{"formula": "BaAuAs", "sg": "P63/mmc", "case": "(11-23) surface", "xc": "ML-r²SCAN", "specific surface energy [J/m^2]": 0.66}